Machine-learning estimates, not calculations

TbZn (100) [Pm-3m]/Gd2Ti2O7 (100) [Fd-3m] interface
functional: ML-predicted r2SCAN+rVV10
remark: this method failed a lab check: work of separation
ideal work of separation: 2.14 J/m²

Co2Al9 (001) [P21/c]/CuCrO2 (01-12) [R-3m] interface
functional: ML-predicted r2SCAN+rVV10
remark: this method failed a lab check: work of separation
ideal work of separation: 1.88 J/m²

Sb (0001) coating on ReO3 (110) (rhenium trioxide type)
functional: ML-predicted r2SCAN+rVV10
remark: this method has passed no lab check, and failed one on pairs that react
ideal work of separation: 0.33 J/m²

WN (0001) [P-6m2]/Cu (110) [Fm-3m] interface
functional: ML-predicted r2SCAN+rVV10
ideal work of separation: 4.46 J/m²